Estimates, from a fitted model

Columns: ML-estimated Young's modulus [GPa]; ML-estimated θ_D [K]; ML-estimated polycrystalline bulk modulus [GPa]; ML-estimated enthalpy of formation ΔH_f [eV/atom]; ML-estimated thermal conductivity [W/(cm K)]
CuTiYS 129, 350, 99, -1.07, 0.088
Eu₃Sb₀.₆Ta₀.₄O₇ 174, 380, 145, -3.17, 0.0214
Al₅GaAg₄ 95, 300, 91, -0.08, 0.479
Ti₄Ba₃CaO₁₂ 196, 450, 129, -3.45, 0.0275
AuNi₄In₅ 129, 270, 109, -0.24, 0.439
GaLiSi2Sr2 84, 340, 47.8, -0.47, 0.0200
Fe₂Ge₂O₇ 149, 500, 122, -1.80, 0.084
Ru₅N₂ 295, 420, 303, 0.07, 0.160
CoHfNi2Sb2 159, 300, 134, -0.48, 0.079
Ti₀.₈V₀.₂C 471, 910, 250, -0.88, 0.316
Ru₃C 326, 450, 309, 0.07, 0.204
CeO 182, 390, 131, -3.16, 0.155
TmAu₂Ge₂ (I4/mmm, no. 139) 81, 200, 107, -0.47, 0.200
Ta₀.₁₅₄Ti₀.₅₄Nb₀.₀₆₆V₀.₂₄C 473, 770, 263, -0.81, 0.183
H₉CSe₄N₃ 13.3, 200, 11.2, -0.12, 0.0150
Ho₂TaLaO₇ 203, 420, 146, -3.73, 0.0106
Co₀.₈Au₀.₂ 185, 340, 178, 0.06, 0.66
Ta₃N₂ 411, 410, 313, -1.01, 0.238
Ti₀.₄₅₉Mn₀.₀₈₁Ta₀.₂₂V₀.₂₄C 461, 740, 267, -0.75, 0.166
VTaY 78, 190, 93, 0.03, 0.096
CuB2C2 210, 660, 139, 0.07, 0.244
LaBa₀.₀₆Fe₃.₉₄Sb₁₂ (Im-3, no. 204) 141, 310, 91, -0.24, 0.0183
LaAl₀.₁₂Ni₄.₈₈ 162, 370, 136, -0.27, 0.324
Al₄Nb₄ZrO 251, 450, 166, -0.86, 0.091